AgCoO2 (No. 194), at T = 300 K by ML-r2SCAN+U → isotopically pure lattice thermal conductivity 84 W/(m K)
CaCo2(PO4)2 (P-1), P and Co on each other's sites, charge: 0 by ML-r2SCAN+U → energy to exchange two nearby atoms 3.97 eV
monolayer WSe2 on NiAl(110) by ML-r2SCAN+rVV10 with HSE06 band edges (remark: this method failed a lab check) → electron barrier 0.75 eV
rhombohedral AlF3 (01-12) on top of monoclinic As2Te3 (100), fit 2 by ML-r2SCAN+rVV10 (remark: this method failed a lab check) → work of separation 0.19 J/m²
junction between InxGa1−xP (x = 0.125) and AlAs1−xSbx (x = 0.4375), coherently strained to (110)-oriented Ge by ML-HSE06 with spin–orbit coupling (remark: this method failed a lab check) → electron barrier from the first layer into the second -0.30 eV
InGaAl2Sb4 (P-42m), Co on In's site, in the growth that favours it most by ML-r2SCAN+rVV10 with HSE06 band edges (remark: further charges may be stable) → formation energy with Fermi level in mid gap 1.61 eV
LaHf3Zr4Ir24(201) surface (No. 127) by ML-r2SCAN → adsorption energy of F by r2SCAN -1.58 eV
CaYAl6 (No. 123), Y_Ca + Ca_Y antisite pair, charge: 0 by ML-r2SCAN → energy to exchange two nearby atoms 0.06 eV
Ge2Bi3Te12Se3(10-12) surface (No. 150) by ML-r2SCAN+rVV10 → surface energy 0.30 J/m2
N3SeGa2F (No. 9) by ML-HSE06 → estimated band gap 3.42 eV
Au, dilute-limit W incorporation by ML-r2SCAN → heat of solution from its element 2.44 eV
amorphous SiO2-MgO-ZrO2 (molar ratio 63:31:6) by ML-r2SCAN+rVV10 (remark: a learned potential made the glass) → density 2.74 g/cm³
Na2SrCeS4 (No. 10), neutral sulfur vacancy (VS), S-rich by ML-r2SCAN+rVV10 → formation energy 3.01 eV
Ba3NiNb2O9 (P-3m1) by ML-r2SCAN+U → bulk modulus 151 GPa
Sr6SeS5 (No. 12), europium replacing strontium (EuSr) by ML-r2SCAN+rVV10 with HSE06 band edges (remark: further charges may be stable) → transition level above valence band (+1/0) 1.18 eV
CuNb3S6 (No. 182), neutral niobium vacancy (VNb), Nb-rich by ML-r2SCAN → formation energy 5.16 eV